Machine-learning estimates, not calculations

Crystal  Theory  Remark  Interfacial work of separation [J/m²]
rhombohedral Mo3Te4(01-12)/cubic LuPd(100) interface  ML-predicted r2SCAN+rVV10  -  1.95
hexagonal cobalt(10-11)/rhombohedral nickel carbide (11-23) interface  ML-predicted r2SCAN+rVV10  -  4.28
cubic aluminum phosphide (111)A/cubic barium fluoride (111) interface  ML-predicted r2SCAN+rVV10  -  1.03
cubic LaPb3(110)/orthorhombic Nb3B4(001) interface  ML-predicted r2SCAN+rVV10  -  2.53
tetragonal platinum manganese (101)/tetragonal NbGa3(101) interface  ML-predicted r2SCAN+rVV10  -  3.28
P4/mmm TiAlN2(001) [rock salt (100)] on Pm-3m PrCd(111)  ML-predicted r2SCAN+rVV10  -  1.53
cubic silver(110)/orthorhombic Ir2Si(100) interface  ML-predicted r2SCAN+rVV10  -  2.8
I4/mmm In(101) on Immm Ti3B4(001)  ML-predicted r2SCAN+rVV10  -  2.61
tetragonal Sr2ZnN2(001)/tetragonal bismuth oxyiodide (001) interface  ML-predicted r2SCAN+rVV10  -  0.47
rhombohedral sodium azide (01-12)/trigonal lead metaantimonate (10-12) interface  ML-predicted r2SCAN+rVV10  -  0.64
cubic NdMg2(111)/monoclinic SrBiO3(011) interface  ML-predicted r2SCAN+rVV10  this method failed a lab check: work of separation  4.53
R-3m HgIn(11-20) on Pnma Ca2Si(001)  ML-predicted r2SCAN+rVV10  this method failed a lab check: work of separation  1.43
hexagonal dysprosium(0001)/4H silicon carbide (0001)A interface  ML-predicted r2SCAN+rVV10  this method failed a lab check: work of separation  4.82
trigonal SrGeTeO6(0001)/trigonal magnesium bromide (0001) interface  ML-predicted r2SCAN+rVV10  -  0.28
cubic ZrW2(100)/tetragonal dimolybdenum nitride (001) interface  ML-predicted r2SCAN+rVV10  -  4
tetragonal TaNi2(001)/rhombohedral RbHoO2(10-11) interface  ML-predicted r2SCAN+rVV10  this method failed a lab check: work of separation  0.7
cubic thorium(111)/cubic aluminum(111) interface  ML-predicted r2SCAN+rVV10  -  2.41
R-3m PtCoO2(0001) on P63/mcm Hf5Al3N(10-10)  ML-predicted r2SCAN+rVV10  -  6.35
Cu3Au(111) on PbO(001) (litharge structure)  ML-predicted r2SCAN+rVV10  this method failed a lab check: a work of adhesion's change between two substrates  0.87
I4/mmm La2BiO2(101) on Pmn21 Cu2MgSiS4(010)  ML-predicted r2SCAN+rVV10  this method failed a lab check: work of separation  0.71
hexagonal Nb3S4(11-20)/trigonal palladium ditelluride (0001) interface  ML-predicted r2SCAN+rVV10  -  0.59
cubic molybdenum(110)/hexagonal Mo2GaC(10-10) interface  ML-predicted r2SCAN+rVV10  -  3.22
R3m GeTe(11-20) on Pnnm InS(101)  ML-predicted r2SCAN+rVV10  -  0.44
orthorhombic zirconium digermanide (010)/cubic cadmium sulfide (110) interface  ML-predicted r2SCAN+rVV10  this method failed a lab check: work of separation  1.25